Estimates, from a fitted model

# ML-estimated linear thermal expansion coefficient [ppm/°C]; ML-estimated thermal conductivity [W/mK]; ML-estimated shear modulus [gigapascals]; ML-estimated melting point [kelvins]
Tl$_{0.8}$S$_{0.2}$, 22.2 6.9 9 630
Nb$_{6}$Ge$_{2}$B, 8.2 23 120 2500
Ti$_{6}$Sn$_{2}$C [P-62m], 10.4 8 69 1900
Y$_{2}$CuGe$_{2}$ [P4/mbm], 13.1 16 58 1700
Ta$_{6}$Co$_{7}$, 8.2 9 100 1900
KEuV$_{4}$O$_{12}$, 8.1 2.5 29 1300
NaCdP [Pnma], 23.8 2.1 26 1100
Y$_{2}$CoSi$_{2}$, 11.1 3.7 68 1900
B4.28C0.66Ge0.012Si0.048, 4.0 48 130 2300
Sr2Tb2WO8, 9.1 1.6 65 2300
Mn$_{3}$SnF$_{10}$, 13.6 2.1 29 1100
RbTiAsS$_{5}$, 21.1 1.0 14 880
Mn$_{3}$Cr$_{2}$CO$_{10}$, 8.7 3.3 55 1600
Al$_{2.01}$SiO$_{3.74}$F$_{2.26}$H$_{0.43}$, 8.1 7.6 90 1400
Bi$_{2}$K$_{4}$O$_{13}$Ru$_{4}$, 16.3 2.2 33 1300
Ba$_{0.89}$K$_{0.11}$O$_{2}$, 25.4 1.4 28 1400
Tb$_{2}$Os$_{2}$O$_{7}$, 6.1 3.8 80 2000
Sm$_{2}$BaO$_{4}$, 11.5 1.9 56 2300
TlZn$_{2}$In$_{2}$AgS$_{6}$, 8.9 0.75 20 1200
SrMg(CO3)2, 15.6 3.1 40 1300
Ti$_{0.7}$Ge$_{0.3}$ZrF$_{6.5}$, 5.6 1.7 25 1000
Rb$_{0.99}$Fe$_{0.38}$Ni$_{0.62}$O$_{2}$, 17.4 2.3 23 1300
BaAs$_{2}$Br$_{4}$O$_{4}$ [Ccce], 20.5 1.0 12 740
LaGa$_{3}$ [Pm-3m], 16.0 28 38 1400
Ti$_{3}$Se$_{3}$I$_{2}$Cl$_{12}$, 28.4 0.73 6.6 460
Ir3Al22 [I41/amd], 14.6 28 59 1400
CrSb2Ir2C, 7.7 5.9 80 1600
Sb$_{0.98}$P$_{0.02}$, 12.6 16 23 790
NNa$_{3}$O$_{4}$, 35.6 2.0 19 860
CdBr, 38.0 1.1 9 700
CdTeO$_{4}$, 8.2 6.2 44 1400
AlFe$_{2}$Si$_{2}$, 10.3 7.3 110 1500